Machine-learning estimates, not calculations

a film of rutile IrO2 (110) on orthorhombic LaRh (001) was studied in ML-predicted r2SCAN+rVV10, where its work per unit area to separate the interface into two free surfaces equals 3.32 J/m².
Within ML-predicted r2SCAN+rVV10, a film of orthorhombic TaNi3 (010) on monoclinic ZrO2 (110) (remark: this method failed a lab check: work of separation) is found to have a work per unit area to separate the interface into two free surfaces of 2.15 J/m².